Machine-learning estimates, not calculations

* o-HfO$_2$ in Pca2$_1$, defect pair of an interstitial Fe atom and an interstitial Ni atom: surrogate HSE06 E$_b$ ((Fe$_\text{i}$-Ni$_\text{i}$)$^{2+}$ from Fe$_\text{i}^{+}$ + Ni$_\text{i}^{+}$, positive = bound) 0.09 eV
* 4H-SiC, defect pair of substitutional P on the C site and a C-site vacancy: estimated HSE06 E$_b$ ((P$_\text{C}$-V$_\text{C}$)$^{0}$ from P$_\text{C}^{+}$ + V$_\text{C}^{-}$, positive = bound) 1.39 eV